ML-r2SCAN+rVV10 predicts that Ga2Se2S (space group Imm2) has an electron effective mass m* of 0.217 m_e.
ML-r2SCAN+rVV10 gives CaBe4SnO7 (space group P63mc) an electron effective mass m* of 0.54 m_e.
ML-r2SCAN predicts that Rb₂NaBO₃ (space group C2) has an electron effective mass m* of 0.49 m_e.
ML-r2SCAN+U gives As2PtScO6 (space group C2/c) an electron effective mass m* of 4.3 m_e.
ML-HSE06 with spin-orbit coupling where it matters, over all directions predicts that CaCd₄O₅ (space group I-4) has an electron effective mass m* of 0.226 m_e.
ML-r2SCAN+rVV10 gives Fr₂NaScBr₆ (space group Fm-3m) an electron effective mass m* of 4.3 m_e.
ML-r2SCAN+U predicts that Ca₅Y₃Cr₃Ti₅O₂₄ (space group R-3c) has an electron effective mass m* of 1.96 m_e.
ML-r2SCAN gives Na₃LiAl₄Te₈ (space group P-4) an electron effective mass m* of 0.40 m_e.
ML-r2SCAN+rVV10 predicts that C₁₂H₁₄BrCuGe₂ (space group P-1) has an electron effective mass m* of 2.75 m_e.
ML-r2SCAN+rVV10 predicts that KNaCu2Cl4 (space group I222) has an electron effective mass m* of 0.63 m_e.
ML-r2SCAN+rVV10 predicts that C₁₅H₁₉BBr₂Fe (space group P-1) has an electron effective mass m* of 11.1 m_e.
ML-r2SCAN+rVV10 gives CsKB₂Br₈ (space group R-3) an electron effective mass m* of 0.99 m_e.
ML-r2SCAN+U predicts that MgLa₃Ta₄O₁₀ (space group R32) has an electron effective mass m* of 2.43 m_e.
ML-r2SCAN+rVV10 predicts that Ca2ZrS4 (space group R32) has an electron effective mass m* of 0.87 m_e.
ML-r2SCAN+rVV10 predicts that Se₁₂H₂₀OMo₄ (space group P-1) has an electron effective mass m* of 6.5 m_e.
ML-r2SCAN+U gives FrMn₆(P₃O₁₀)(P₂O₇)₂ (space group P2₁/m) an electron effective mass m* of 0.51 m_e.
ML-r2SCAN gives Sr₄ON₂ (space group Pnma) an electron effective mass m* of 0.31 m_e.
ML-r2SCAN gives Cs₂MnF₄ (cesium tetrafluoromanganate(II)) (space group P4/mmm) an electron effective mass m* of 0.51 m_e.
ML-r2SCAN+U gives Rb₃UMo₃Cl₉F₄ (space group P-1) an electron effective mass m* of 32 m_e.
ML-r2SCAN predicts that Mg₄Te₃WO₁₆ (space group Pnma) has an electron effective mass m* of 0.62 m_e.
ML-r2SCAN+rVV10 predicts that CsAgCuBr₆ (space group Cm) has an electron effective mass m* of 1.13 m_e.
ML-r2SCAN+rVV10 gives K₃CeAc₂Se₆ (space group C2/m) an electron effective mass m* of 25.7 m_e.
ML-r2SCAN+rVV10 predicts that C10H10MnAs3O5 (space group P-1) has an electron effective mass m* of 6.7 m_e.
ML-r2SCAN predicts that Sr₂NbO₃N (space group Immm) has an electron effective mass m* of 0.34 m_e.